Estimates for ideal, clean interfaces

According to surrogate r2SCAN+rVV10, platinum (001)/C40-type tantalum disilicide (0001) (remark: this method has passed no lab check, and failed one on pairs that react) has a work of separation of 5.2 J/m^2. At the surrogate r2SCAN+rVV10 level, a fcc rhodium (111)/WC-type zirconium monotelluride (10-10) stack shows a work of separation of 1.92 J/m^2. According to surrogate r2SCAN+rVV10, scandium (0001)/rock salt-type magnesium oxide (001) (remark: this method failed a lab check: a work of adhesion's change between two substrates) has a work of separation of 1.13 J/m^2. At the surrogate r2SCAN+rVV10 level, a cubic strontium selenide (100)/cubic boron arsenide (100) stack shows a work of separation of 0.3 J/m^2.